A fitted model's guesses for materials that may not exist.

When Ag2Cu2MgSb2 (#136) is calculated with ML-r²SCAN, the absorptive part of the interband relative permittivity at 5 eV is 5.96.
When Al6Ga4Os2Yb (#166) is calculated with ML-r²SCAN, the absorptive part of the interband relative permittivity at 5 eV is 12.3.
When BaGeMgPt5 (#47) is calculated with ML-r²SCAN, the absorptive part of the interband relative permittivity at 5 eV is 5.53.
We ran ML-r²SCAN on Sc2Ti2Zn4Sn4Pt3 (R3m) and found that its absorptive part of the interband relative permittivity at 5 eV is 10.3.